These calculated values have been blurred a little, so none is exact

According to approximate HSE06, a complex of Ga-site In and Ga-site In in GaAs (gallium arsenide) has a pairing energy for E_F at the VBM (isolated defects minus complex) of -0.08 eV.
According to approximate HSE06, a complex of Hf-site Si and Hf-site La in o-hafnium oxide (Pca2₁, orthorhombic) (remark: the host may rearrange around La_Hf–Si_Hf(+2); the host may rearrange around La_Hf(+1)) has a pairing energy for La_Hf⁺¹ + Si_Hf⁺¹ -> (La_Hf–Si_Hf)⁺² (isolated defects minus complex) of 0.47 eV.
According to approximate HSE06, a complex of Hf-site Y and Hf-site Sr in ordered Hf₀.₅Zr₀.₅O₂ (Pc, monoclinic) (ordered alloy structure) (remark: the host may rearrange around Sr_Hf(+1)) has a pairing energy for Sr_Hf⁺¹ + Y_Hf⁻¹ -> (Sr_Hf–Y_Hf)⁰ (isolated defects minus complex) of 0.58 eV.
At the approximate HSE06 level, C on O's site next to Hf on Si's site in α-quartz SiO2 (P3221) shows a pairing energy for C_O⁰ + Hf_Si⁰ -> (C_O–Hf_Si)⁰ (isolated defects minus complex) of -0.84 eV.
According to approximate HSE06, a complex of a N-site vacancy and Al-site Ca in AlN (aluminum nitride) has a pairing energy for Ca_Al⁻¹ + V_N⁰ -> (Ca_Al–V_N)⁻¹ (isolated defects minus complex) of 1.32 eV.
At the approximate HSE06 level, a phosphorus–gallium divacancy in GaP (gallium phosphide) (remark: v_Ga can rearrange into a lower defect; v_P can rearrange into a lower defect) shows a pairing energy for neutral defects (isolated defects minus complex) of 3.26 eV.
At the approximate HSE06 level, a complex of Ni in an interstitial position and an Al substitutional in Si (silicon) shows a pairing energy for Al_Si⁻¹ + Niᵢ⁰ -> (Al_Si–Niᵢ)⁻¹ (isolated defects minus complex) of -0.53 eV.
At the approximate HSE06 level, a complex of F in an interstitial position and Ga-site Si in InGaZnO₄ (IGZO) (P2/m, monoclinic) (ordered alloy structure) (remark: Si_Ga–F_i(+2) can rearrange into a lower defect; Si_Ga–F_i can rearrange into a lower defect; the host may rearrange around Si_Ga–F_i(+2); F_i(+1) can rearrange into a lower defect; F_i can rearrange into a lower defect) shows a pairing energy for Si_Ga⁺¹ + Fᵢ⁺¹ -> (Si_Ga–Fᵢ)⁺² (isolated defects minus complex) of -0.7 eV.